| crystal | space group | method | bulk modulus [GPa] |
|---|---|---|---|
| NbNiSi | P-62m | ML-r2SCAN | 217 |
| Na3MnIn | No. 187 | ML-r2SCAN | 18.4 |
| NbHg3 | No. 194 | ML-r2SCAN | 95 |
| Sr2Ca3In3Ga2P5Se5 | No. 156 | ML-r2SCAN+rVV10 | 58 |
| MnAgTe4 | No. 10 | ML-r2SCAN+rVV10 | 37.2 |
| Sc3Pd8Al | No. 156 | ML-r2SCAN | 145 |
| La6P2Os3Se | No. 12 | ML-r2SCAN+rVV10 | 80 |
| W19MoNb4 | P4mm | ML-r2SCAN | 295 |
| Cr2VP3 | No. 194 | ML-r2SCAN | 111 |
| ErMoN3 | P21/m | ML-r2SCAN | 136 |
| lithium disilicate | No. 39 | ML-r2SCAN | 70 |
| Ca2NiAs3 | No. 191 | ML-r2SCAN | 66 |